Estimated by a model fitted to DFT

- Nb3Se4(10-10) (P63/m) with a LaSn3(100) (Pm-3m) overlayer: ML-predicted r²SCAN+rVV10 ideal work of separation (W_sep) 1.41 J m⁻²
- P213 CoSi(100) on Fd-3m LiZn(100): ML-predicted r²SCAN+rVV10 ideal work of separation (W_sep) 2.64 J m⁻²
- B6P(10-11) (R-3m) with a TiS3(001) (P21/m) overlayer: ML-predicted r²SCAN+rVV10 ideal work of separation (W_sep) 1.55 J m⁻²
- Pm-3m TbMg(110) on I4/mmm Ba4Sb2O(101): ML-predicted r²SCAN+rVV10 (remark: this method failed a lab check: work of separation) ideal work of separation (W_sep) 0.87 J m⁻²
- LuTaO4(010) (P2/c) with a TaMoN(001) (P4/nmm) overlayer: ML-predicted r²SCAN+rVV10 (remark: this method failed a lab check: work of separation) ideal work of separation (W_sep) 1.03 J m⁻²
- SrGd2O4(100) (Pnma) with a MoSe2(0001) (P63/mmc) overlayer: ML-predicted r²SCAN+rVV10 ideal work of separation (W_sep) 0.44 J m⁻²
- CuZn(110) on VC(110) (rock salt structure): ML-predicted r²SCAN+rVV10 (remark: this method has passed no lab check, and failed one on pairs that react) separation work 3.38 J m⁻²
- Ce(001) bonded to Co2Si-type Ni2Si(101): ML-predicted r²SCAN+rVV10 (remark: this method has passed no lab check, and failed one on pairs that react) separation work 3.54 J m⁻²